Compound	Symmetry	Case	Theory	Ionisation energy [eV]
GeSn2Sr3Te6	P-3m1, no. 164	(0001)-oriented surface	ML-r2SCAN+rVV10	5.01
Sc4Te3O12	P-1	(10-4) surface	ML-r²SCAN	6.24
SiSe2O8	P-1	(100) surface	ML-r²SCAN	9.21
HfO8Te2	P2/c, no. 13	(0 1 0)-oriented surface	ML-r²SCAN	8.24
Li2P2S6	Immm, no. 71	(1 1 0)-oriented surface	ML-r2SCAN+rVV10	6.24
BaGe3O10Y2	P2_1/m, no. 11	(1 0 0)-oriented surface	ML-r²SCAN	6.38
AgNbO4Pd	P-1, no. 2	(0 1 1)-oriented surface	ML-r2SCAN+rVV10	5.85
CdCs4Sb2	R-3m, no. 166	(10-11)-oriented surface	ML-r2SCAN+rVV10	2.28
Na4Zn3S5	Pnma	(001) surface	ML-r²SCAN	4.08
O4SrTe	P4/m, no. 83	(1 1 1)-oriented surface	ML-r²SCAN	6.88
C14H26MgO20S2	P-1, no. 2	(0 0 1)-oriented surface	ML-r2SCAN+rVV10	5.77
K2MgMo4O16Zr	C2/m, no. 12	(1 0 0)-oriented surface	ML-r2SCAN+rVV10	6.80
Ge3H13Na3Sn	R3m, no. 160	(11-20)-oriented surface	ML-r2SCAN+rVV10	4.93
Li2S	Fm-3m, no. 225	(1 1 1)-oriented surface	ML-r²SCAN	4.77
AcRb2S4Y	P2/m, no. 10	(1 1 1)-oriented surface	ML-r²SCAN	4.64
O4PtSn2	P4_2/mbc, no. 135	(1 1 0)-oriented surface	ML-r²SCAN	4.63